Rough figures, taken from calculations and perturbed at random.

Estimated conduction-band edge of the top layer above that of the bottom layer for SnS on GaSe (approximate r2SCAN+rVV10 with HSE06 band edges): 0.68 eV.
The approximate r2SCAN+rVV10 with HSE06 band edges data give the conduction-band edge of the top layer above that of the bottom layer for MoSSe on ZrS2 as about 1.39 eV.
In approximate r2SCAN+rVV10 with HSE06 band edges, the conduction-band edge of the top layer above that of the bottom layer associated with ZrSSe on PdSe2 is about -1.08 eV.
For the conduction-band edge of the top layer above that of the bottom layer of InOCl on HfS2, approximate r2SCAN+rVV10 with HSE06 band edges yields about 0.5 eV.
Checked the approximate r2SCAN+rVV10 with HSE06 band edges conduction-band edge of the top layer above that of the bottom layer for the 2D heterostructure WSi<sub>2</sub>N<sub>4</sub>/ZrNCl and got 1.62 eV.
The approximate r2SCAN+rVV10 with HSE06 band edges prediction for the conduction-band edge of the top layer above that of the bottom layer of the 2D heterostructure WS<sub>2</sub>/SnSe is about -0.72 eV.
The entry for the 2D heterostructure MoS<sub>2</sub>/ZrNBr records the approximate r2SCAN+rVV10 with HSE06 band edges conduction-band edge of the top layer above that of the bottom layer as about 0.23 eV.
The table lists the approximate r2SCAN+rVV10 with HSE06 band edges conduction-band edge of the top layer above that of the bottom layer for InSe on Bi2Te2S as about 1.0 eV.
Approximate r2SCAN+rVV10 with HSE06 band edges | the 2D heterostructure HgI<sub>2</sub>/MoSSe | conduction-band edge of the top layer above that of the bottom layer | -0.10 eV
Property: conduction-band edge of the top layer above that of the bottom layer; system: the 2D heterostructure PtTe<sub>2</sub>/HfSeS (remark: unreliable, as it has next to no gap); approximate r2SCAN+rVV10 with HSE06 band edges value: about 0.8 eV.
With the approximate r2SCAN+rVV10 with HSE06 band edges functional, the conduction-band edge of the top layer above that of the bottom layer for the 2D heterostructure GeS/WSi<sub>2</sub>N<sub>4</sub> works out to 0.02 eV.
